{"formula": "MgIn₂Sb", "sg": "Fm3̄m", "xc": "ML-PBEsol with spin–orbit coupling", "bulk resistivity at room temperature [μΩ cm]": 24.8}
{"formula": "Zr₂GeO₆", "sg": "P2/c", "xc": "ML-HSE06", "E_form [eV atom⁻¹]": -2.94}